PbHgP14 (Pnma), silicon on the phosphorus site (Si(P)) by ML-HSE06 (remark: further charges may be stable) => acceptor ionization energy (0/−) 0.72 eV
R-3m CdCN2(11-20) on Fm-3m BaSe(100) by ML-r2SCAN+rVV10 (remark: this method failed a lab check) => ideal work of separation (W_sep) 0.63 J m⁻²
Zr3Mg deposited on a-HfSiO4, with 2 interfacial O atoms per nm² by ML-r²SCAN (remark: a learned potential made the glass) => ideal work of separation with unrelaxed surfaces 2.22 J m⁻²
(010)-oriented In5NaS8 surface (Cc), from the bulk band edges by ML-r2SCAN+rVV10 => E_vac − E_VBM 6.29 eV
InGaAs (12.5% In)/germanium heterostructure on a (110) GaAs substrate by ML-HSE06 with spin–orbit coupling (remark: this method failed a lab check) => E_v(In0.125Ga0.875As) - E_v(Ge) -0.50 eV
RuNi3La2Ge4 (C222) by ML-r²SCAN => predicted band-gap energy 0.00 eV
a-Si13Se55S32 by ML-r2SCAN with HSE06's shift (remark: a learned potential made the glass; this method failed a lab check) => predicted Tauc-plot optical bandgap 1.77 eV
lanthanum indate/LaSc0.75In0.25O3 heterostructure on a (001) YAlO3 substrate by an ML model of a dielectric-dependent hybrid with spin–orbit coupling (remark: this method failed a lab check) => E_c(LaSc0.75In0.25O3) - E_c(LaInO3) 1.27 eV
LiH4VO8Se (P21) by ML-r2SCAN+rVV10 (remark: without LO-TO splitting) => ω_max(Γ) 3593 cm⁻¹
(31-1)-oriented In2Ag5F12 surface (C2/m) by ML-r²SCAN => surface energy per unit area 0.30 J m⁻²
a-Si30Te47Se23 by ML-r2SCAN+rVV10 (remark: a learned potential made the glass) => mass per unit volume 4.10 g cm⁻³
cubic rubidium sulfide (110) deposited on trigonal lanthanum oxide (01-11), fit 3 by ML-r2SCAN+rVV10 with HSE06 band edges => E_v(Rb2S) - E_v(La2O3) 1.06 eV
BiB2Se6 (P-1) by ML-r2SCAN+rVV10 => effective mass (holes) 1.12 m₀
film of Yb3Si5 on zinc oxide (0001) by ML-r2SCAN with HSE06 band edges (remark: this method failed a lab check) => electron Schottky barrier -0.58 eV
a-Al40S43Te17 by ML-r2SCAN+rVV10 (remark: a learned potential made the glass) => mass per unit volume 3.35 g cm⁻³
Bi2As2PoSe2 (R-3m) by ML-r2SCAN+D4 => shear modulus G 22.6 GPa
CdNa2Br5 (P4/mmm) by ML-HSE06 => predicted band-gap energy 0.06 eV
AlAsP (6.25% P)/In0.1875Al0.25Ga0.5625As0.3125Sb0.6875 heterostructure on a (001) In0.5625Ga0.4375As substrate by ML-HSE06 with spin–orbit coupling (remark: this method failed a lab check) => E_c(In0.1875Al0.25Ga0.5625As0.3125Sb0.6875) - E_c(AlAs0.9375P0.0625) 0.21 eV
Zn3MgS4 (I-42m), nitrogen on the sulfur site (N(S)) by ML-HSE06 (remark: further charges may be stable) => acceptor ionization energy (0/−) 0.64 eV
ZrTmLaBaO6 (P-1) by ML-r²SCAN => electronic contribution to the dielectric constant 4.37
a-Bi38Ge16S46 by ML-r2SCAN+rVV10 (remark: a learned potential made the glass) => energy of formation from the elements -0.19 eV atom⁻¹
amorphous 62.2HfO2–35.7WO3–2Ta2O5 (mol%) by ML-r2SCAN+rVV10 (remark: a learned potential made the glass) => Young's modulus 83 GPa
Sc5Al2Si2Ag4Pt2 (Cm) by ML-r²SCAN (remark: without LO-TO splitting) => ω_max(Γ) 368 cm⁻¹
amorphous In46Sn26Zr23Ge5 oxide by ML-r2SCAN+rVV10 (remark: a learned potential made the glass) => mass per unit volume 6.33 g cm⁻³